ML-r2SCAN with HSE06's shift gives amorphous silicon boron oxynitride (Si0.52B0.48O1.032N0.486) (remark: a learned potential made the glass; this method failed a lab check) an estimated Tauc gap energy ET of 5.39 eV. ML-r2SCAN with HSE06's shift predicts that amorphous S0.77Zn0.16Li0.07 (remark: a learned potential made the glass; this method failed a lab check) has an estimated Tauc gap energy ET of 2.22 eV. ML-r2SCAN with HSE06's shift predicts that amorphous zinc calcium oxynitride (Zn0.63Ca0.37O0.449N0.367) (remark: a learned potential made the glass; this method failed a lab check) has an estimated Tauc gap energy ET of 2.27 eV. ML-r2SCAN with HSE06's shift predicts that amorphous Ge24As13Te63 (remark: a learned potential made the glass; this method failed a lab check) has an estimated Tauc gap energy ET of 0.61 eV. ML-r2SCAN with HSE06's shift gives amorphous CaMgOx (Ca:Mg = 79:21) (remark: a learned potential made the glass; this method failed a lab check) an estimated Tauc gap energy ET of 4.35 eV. ML-r2SCAN with HSE06's shift predicts that amorphous Se0.55Ga0.24Te0.14Ge0.07 (remark: a learned potential made the glass; this method failed a lab check) has an estimated Tauc gap energy ET of 1.21 eV. ML-r2SCAN with HSE06's shift predicts that amorphous Si0.61La0.24Al0.15O1.8 (remark: a learned potential made the glass; this method failed a lab check) has an estimated Tauc gap energy ET of 6.58 eV. ML-r2SCAN with HSE06's shift gives amorphous 67.4GeO2·14.3Ga2O3·11.4ZnO·6.9MgO (remark: a learned potential made the glass; this method failed a lab check) an estimated Tauc gap energy ET of 3.81 eV. ML-r2SCAN with HSE06's shift gives amorphous hafnium scandium oxynitride (Hf0.64Sc0.36O1.392N0.285) (remark: a learned potential made the glass; this method failed a lab check) an estimated Tauc gap energy ET of 3.99 eV. ML-r2SCAN with HSE06's shift gives amorphous hafnium silicon oxynitride (Hf0.68Si0.32O1.24N0.507) (remark: a learned potential made the glass; this method failed a lab check) an estimated Tauc gap energy ET of 4.05 eV. ML-r2SCAN with HSE06's shift predicts that amorphous Si0.56Zr0.26Sr0.18O1.82 (remark: a learned potential made the glass; this method failed a lab check) has an estimated Tauc gap energy ET of 5.82 eV. ML-r2SCAN with HSE06's shift gives amorphous Te0.44Sb0.32Ge0.12Zr0.12 (remark: a learned potential made the glass; this method failed a lab check) an estimated Tauc gap energy ET of 0.67 eV. ML-r2SCAN with HSE06's shift predicts that amorphous Ta0.89Ge0.06Ti0.05O2.45 (remark: a learned potential made the glass; this method failed a lab check) has an estimated Tauc gap energy ET of 4.62 eV. ML-r2SCAN with HSE06's shift gives amorphous Hf0.86Zr0.1Ta0.04O2.02 (remark: a learned potential made the glass; this method failed a lab check) an estimated Tauc gap energy ET of 5.22 eV. ML-r2SCAN with HSE06's shift predicts that amorphous Se0.69Ga0.31 (remark: a learned potential made the glass; this method failed a lab check) has an estimated Tauc gap energy ET of 1.51 eV. ML-r2SCAN with HSE06's shift predicts that amorphous C40Al34Hf26 oxide (remark: a learned potential made the glass; this method failed a lab check) has an estimated Tauc gap energy ET of 5.81 eV.